Neural-network predictions for real and hypothetical materials (not simulated directly)

the Al4ZnPt5 (105) surface in P4/mmm, #123 was studied in ML-r2SCAN, where its work function equals 4.94 eV. Within ML-r2SCAN+rVV10, the Au2Ag4Zr3 (130) surface in Cccm, #66 is found to have a work function of 4.19 eV. Within ML-r2SCAN, the (51-2) surface of Ni2IrPt2 in C2/m is found to have a work function of 5.28 eV. the Ni7Au3Dy (0001) surface in R-3c, #167 was studied in ML-r2SCAN, where its work function equals 4.60 eV.